Estimates, from a fitted model

Columns: ML-estimated static permittivity; ML-estimated band gap E_g [eV]
Ca2FeSi2O7: 10.6 3.9
Sr0.25Ba0.75B4O7: 7.1 6.1
SrIr(SnS3)3 (P-6c2, no. 188): 12.5 1.6
Pr2Ta2Cl2O7: 22.3 3.9
Yb2Pr2Ga2O9: 17.0 3.8
sodium dimolybdate: 8.6 3.5
Nb3Br7: 8.3 0.51
RbZrAsO5: 11.6 4.7
CeVSbO6: 18.3 1.9
ScTaFe2O6: 21.2 2.0
Al2CdI6Cl2: 5.5 3.9
BSb3TeO9: 14.8 3.4
RbBaSb: 13.1 1.3
K0.99Rb0.01Br: 4.77 7.2
Pr2BaMnO6: 22.8 2.0
W0.04Ru0.96O2: 16.8 0.60
Al3Ba2H6O22V5: 8.9 3.0
I4/m Ba2Ce0.018Gd0.7Dy0.3NbO6.04: 41.0 4.0
KAlBr4: 5.0 5.7
FeCoF6: 7.6 2.8
Sr0.04Ba1.96YPCe0.016O6.032: 17.4 5.7
BaLaAlO4: 18.9 5.9
Ba1.87Sr0.05Nd0.04Ce0.04MgGe2O7: 8.9 5.2
Y2Ge2Te7: 15.3 0.47
AlK4NaO4: 9.3 4.0
Se0.96S0.04: 11.2 1.9
Sr2SnK8O8: 9.7 3.4
Sr2MoF8: 7.3 2.7
Ba2YNbCe0.008Nd0.008O6.032: 42.8 3.8
Ca0.45Sr0.55MnO3: 37.3 1.5
Ba2Mg0.9Zn0.1Ge2O7: 8.6 5.2
Ba3Au4MoO12: 10.1 2.3